{"compound": "AgScO2 (silver scandium oxide)", "space_group": "R-3m, no. 166", "system": "N_O defect", "method": "ML-hybrid DFT (HSE06)", "remark": "further charges may be stable", "transition level above valence band (0/-1) [eV]": 1.09}
{"compound": "WMoSe2S2", "space_group": "P-6m2", "system": "N on S's site", "method": "ML-r2SCAN+rVV10 with HSE06 band edges", "remark": "further charges may be stable", "transition level above valence band (0/-1) [eV]": 0.30}
{"compound": "ZrGeO4", "space_group": "I41/amd", "system": "Ti on Zr's site", "method": "ML-r2SCAN with HSE06 band edges", "remark": "further charges may be stable", "transition level above valence band (0/-1) [eV]": 4.26}
{"compound": "Zn2SeS", "space_group": "Cm, no. 8", "system": "Se_Zn defect", "method": "ML-DD-RSH-CAM", "remark": "further charges may be stable", "transition level above valence band (0/-1) [eV]": 2.31}
{"compound": "Ga2Te3 (gallium telluride)", "space_group": "Cc, no. 9", "system": "Sb_Te defect", "method": "ML-hybrid DFT (HSE06)", "remark": "further charges may be stable", "transition level above valence band (0/-1) [eV]": 0.10}
{"compound": "Na4GeO4", "space_group": "P-1", "system": "La on Ge's site", "method": "ML-hybrid DFT (HSE06)", "remark": "further charges may be stable", "transition level above valence band (0/-1) [eV]": 1.93}
{"compound": "LaOF", "space_group": "P4/nmm", "system": "Eu on La's site", "method": "ML-hybrid DFT (HSE06)", "remark": "further charges may be stable", "transition level above valence band (0/-1) [eV]": 3.87}
{"compound": "InP (indium phosphide)", "space_group": "F-43m, no. 216", "system": "Ru_In defect", "method": "ML-r2SCAN+rVV10 with HSE06 band edges", "remark": "further charges may be stable", "transition level above valence band (0/-1) [eV]": 1.28}
{"compound": "RhF3 (rhodium fluoride)", "space_group": "R-3c, no. 167", "system": "H_i defect", "method": "ML-hybrid DFT (HSE06)", "remark": "further charges may be stable", "transition level above valence band (0/-1) [eV]": 2.81}
{"compound": "schafarzikite-type ZnSb2O4", "system": "F_O defect", "method": "ML-r2SCAN with HSE06 band edges", "remark": "further charges may be stable", "transition level above valence band (0/-1) [eV]": 3.37}
{"compound": "chalcopyrite-type BeSiP2", "system": "Al_Si defect", "method": "ML-hybrid DFT (HSE06)", "remark": "further charges may be stable", "transition level above valence band (0/-1) [eV]": 0.06}
{"compound": "BaGa(BO3)F2", "space_group": "P63/m, no. 176", "system": "Be_B defect", "method": "ML-hybrid DFT (HSE06)", "remark": "further charges may be stable", "transition level above valence band (0/-1) [eV]": 1.44}
{"compound": "AlV3O9 (aluminum vanadium oxide)", "space_group": "C2/c, no. 15", "system": "Mg_Al defect", "method": "ML-DD-RSH-CAM", "remark": "further charges may be stable", "transition level above valence band (0/-1) [eV]": 1.90}
{"compound": "Zn2GeSiP4", "space_group": "I-4, no. 82", "system": "Ru_P defect", "method": "ML-r2SCAN with HSE06 band edges", "remark": "further charges may be stable", "transition level above valence band (0/-1) [eV]": 1.03}
{"compound": "Cu2In2SeS3", "space_group": "C2, no. 5", "system": "F_S defect", "method": "ML-r2SCAN with HSE06 band edges", "remark": "further charges may be stable", "transition level above valence band (0/-1) [eV]": 1.07}
{"compound": "MgCd7Te8", "space_group": "F-43m", "system": "Sb on Te's site", "method": "ML-hybrid DFT (HSE06)", "remark": "further charges may be stable", "transition level above valence band (0/-1) [eV]": 0.47}